| Formula | Symmetry | Case | Method | Remark | Result |
|---|---|---|---|---|---|
| CdSrSeS | Cm, no. 8 | - | ML-HSEsol | without LO-TO splitting | maximum zone-center phonon frequency (no LO-TO splitting) 284 1/cm |
| Cu(100) contact to ML α-In2Se3 (octahedral In down) | - | - | ML-r²SCAN+rVV10 | - | unrelaxed work of separation W_sep 1.6 J m-2 |
| MgZn3Se4 | P-43m, no. 215 | vacant Se site, growth conditions giving the lowest defect formation energy | ML-r²SCAN with HSE06 band edges | further charges may be stable | defect formation energy E^f for a mid-gap Fermi level 2.1 eV |
| In0.25Ga0.75As0.1875Sb0.8125/In0.3125Al0.375Ga0.3125As0.5Sb0.5 on In0.4375Ga0.5625Sb(001) | - | - | ML-HSE06+SOC | this method failed a lab check | electron barrier from In0.25Ga0.75As0.1875Sb0.8125 into In0.3125Al0.375Ga0.3125As0.5Sb0.5 0.2 eV |
| a-Si0.46Al0.39Zr0.08Ti0.07O1.805 | - | - | ML-r²SCAN+rVV10 | a learned potential made the glass | mass density 2.9 g/cm³ |
| MnAu on a HfSiO4 substrate | - | - | ML-DFT (r2SCAN) | a learned potential made the glass | unrelaxed work of separation 0.4 J m-2 |
| LaCuO2(01-12) grown on ZrS3(001) | - | - | ML-r²SCAN+rVV10 with HSE06 band edges | - | hole barrier from LaCuO2 into ZrS3 0.8 eV |
| a-Al0.47Hf0.3Ti0.23O1.765 | - | - | ML-DFT (r2SCAN) | a learned potential made the glass | ε(0) 16 |
| Ga2TiSc | P4/mmm, no. 123 | - | ML-DFT (PBEsol) | - | electron-phonon resistivity at 300 K 23 μΩ cm |
| PdZr3 | P4/mmm, no. 123 | - | ML-DFT (r2SCAN) | - | ΔEf -0.3 eV per atom |
| P63/mmc Ti3Al(0001) on Fm-3m Li2O(111), fit 2 | - | - | ML-r²SCAN+rVV10 with HSE06 band edges | this method failed a lab check | ΦBn 3.2 eV |
| Rh(110)/rhombohedral Al2O3(0001) interface, lattice match 2 | - | - | ML-r²SCAN+rVV10 with HSE06 band edges | this method failed a lab check | ΦBn 4.8 eV |
| amorphous Fe83Si8Zn9 alloy | - | - | ML-DFT (r2SCAN) | a learned potential made the glass | mass density 7.4 g/cm³ |
| monolayer BiOI on graphite | - | - | ML-r²SCAN+rVV10 with HSE06 band edges | this method failed a lab check | ΦBn -0.1 eV |
| R-3m Y2C(0001) on I4/mmm CaO2(001), fit 2 | - | - | ML-r²SCAN+rVV10 | this method failed a lab check | interfacial work of separation 6.7 J m-2 |
| crystalline WN on amorphous ZrO2 with 7 O/nm² between them | - | - | ML-DFT (r2SCAN) | a learned potential made the glass | unrelaxed work of separation 4.2 J m-2 |
| GaP(110) grown on GaI(110) [F-43m] | - | - | ML-r²SCAN+rVV10 with HSE06 band edges | - | hole barrier from GaP into GaI -0.1 eV |
| TiSe2(0001)/LaSF(001) interface | - | - | ML-r²SCAN+rVV10 with HSE06 band edges | this method failed a lab check | ΦBn 0.9 eV |
| Bi3Ga on amorphous HfO2 | - | - | ML-DFT (r2SCAN) | a learned potential made the glass; this method failed a lab check | effective metal work function 4.2 eV |
| AlScP2 | P6_3, no. 173 | Al and Sc on each other's sites, charge: 0 | ML-DFT (r2SCAN) | - | energy cost of swapping two nearby atoms 1.3 eV |
| TiGe7O16 | P2, no. 3 | - | ML-DFT (r2SCAN) | - | shear modulus 36 GPa |
| AlP(110) grown on PtF4(110), lattice match 3 | - | - | ML-r²SCAN+rVV10 with HSE06 band edges | - | hole barrier from AlP into PtF4 1.0 eV |
| Au4Ag3CuSe12S4 | P2_1/m, no. 11 | - | ML-DFT (r2SCAN) | - | high-frequency dielectric constant 12 |
| In15IrV15SbO64 | P1 | O vacancy | ML-DD-RSH-CAM | further charges may be stable | (−/0) acceptor level above the valence band 3.1 eV |